1. BaZn2As2 (barium zinc arsenide) (P-3m1, #164), paired Ba-on-Zn and Zn-on-Ba antisites, charge: 0: ML-r²SCAN antisite pair formation energy (nearby sites) 4.13 eV
2. SnS monolayer in contact with NbSe2: ML-r²SCAN+rVV10 unrelaxed work of separation W_sep 0.40 J/m2
3. Hf2NbPd2Se4 (hafnium niobium palladium selenide) (P21/m, #11): ML-r²SCAN+rVV10 plasma energy 2.02 eV
4. In-Sn-Bi compound InSnBi (F-43m, #216), (310)-oriented surface: ML-r²SCAN+rVV10 E_surf 0.49 J/m2
5. BaSrPt (R-3m): ML-r²SCAN plasma energy 2.12 eV
6. GaTi3O6 (gallium titanium oxide) (Pm, #6): ML-HSE estimated electronic band gap 0.97 eV
7. K4 Pb1 Se6 Si2 (C2, #5): ML-r²SCAN+rVV10, quasi-harmonic to first order r²SCAN orientation-averaged coefficient of linear thermal expansion at 300 K 23.6 ppm/°C
8. Co12BiAs3 (cobalt bismuth arsenide) (C2/m, #12), (100)-oriented surface: ML-r²SCAN E_surf 0.70 J/m2
9. VOs deposited on a-ZrO2: ML-r²SCAN (remark: a learned potential made the glass) unrelaxed work of separation 3.31 J/m2
10. rhodium in ruthenium at 450 K: ML-r²SCAN segregation free energy at grain boundaries (ΔF_seg) -0.19 eV
11. LiCaCuS2 (P3m1), (11-20) surface: ML-r²SCAN E_surf 0.65 J/m2
12. Zr3Si2 on 3C-SiC(110): ML-r²SCAN interfacial energy per unit area (γ_int) 2.11 J/m2
13. Sr3ScRhO6 (strontium scandium rhodium oxide) (R-3c, #167): ML-r²SCAN clamped-ion permittivity ε∞ computed with the r2SCAN functional 4.52
14. Tb-Mg-Ru compound TbMgRu4 (F-43m, #216), (100)-oriented surface: ML-r²SCAN E_surf 2.04 J/m2
15. Ni3 O9 Sn1 Te2 (Pnma, #62): ML-r²SCAN+U and HSE06 static dielectric constant κ 11.9
16. BaYCuTe3 (barium yttrium copper telluride) (Cmcm, #63), Cu vacancy diffusion, ion charge: 1, path: the easiest: ML-HSE06 on a learned potential's paths diffusion energy barrier 1.40 eV